Every entry in this file is a machine-learned estimate of what the listed functional would return, not a calculated or measured result. Some random noise has been added.

ML-HSE06 | an interstitial Fe atom and one Pd atom in an interstitial position side by side in SiGe, ordered as zinc blende (the real alloy is random) | pairing energy (isolated neutral defects minus neutral pair, positive if bound) | 0.6 eV
The ML-HSE06 result for the neutral-pair binding energy of Ni on the Ge sublattice paired with In on the Si sublattice at nearest-neighbour distance in SiGe (F-43m) is 0.6 eV.
What does ML-HSE06 give for the neutral-interstitial binding energy of interstitial Zn attached to the vacancy-dopant cluster In2V in Ge (Fd-3m)? 3.1 eV.
For the pairing energy (isolated neutral defects minus neutral pair, positive if bound) of a defect pair in Ge with a single Zr atom replacing Ge next to a single Ni atom replacing Ge, ML-HSE06 yields about 1.38 eV.
For one Be atom in place of a host Ge atom adjacent to substitutional Al on the Si site in SiGe, ordered as zinc blende (the real alloy is random), the neutral binding energy (referenced to the two isolated neutral defects, positive if pairing is favoured) expected from ML-HSE06 is 0.0 eV.
Density functional theory with ML-HSE06 puts the capture energy (drop in energy on adding one neutral interstitial to the neutral cluster) for a single Mg2V defect in Ge (Fd-3m) after capturing one Nb atom in an interstitial position at about 2.05 eV.
The ML-HSE06 number for the defect binding energy (pair and separate parts all uncharged, positive means bound) of the Zr interstitial immediately neighbouring substitutional Y in germanium is about 1.4 eV.
Modelling Fe on the Ge sublattice directly beside the Hf_i defect in SiGe, ordered as zinc blende (the real alloy is random) with ML-HSE06, one finds that the pair stabilization energy (energy saved by combining two neutral defects into a neutral complex) is 2.5 eV.
Based on ML-HSE06, the binding energy (energy released when two neutral defects form a neutral pair) for a single Sc atom replacing Si directly beside an interstitial Ag atom in SiGe, ordered as zinc blende (the real alloy is random) is estimated at 1.8 eV.
The table lists the ML-HSE06 defect binding energy (pair and separate parts all uncharged, positive means bound) for Ti on the Ge sublattice as a nearest neighbour of the Cr interstitial in Ge as 1.72 eV.
The ML-HSE06 number for the total binding energy of a dopant-vacancy complex of composition AlSi2V in germanium (remark: all defects neutral) is 1.2 eV.
For reference, the ML-HSE06 binding energy (drop in energy from two distant neutral defects to one neutral pair) for a vacancy on the Si sublattice and the Na_Si substitutional defect on neighbouring sites in SiGe is 1.84 eV.
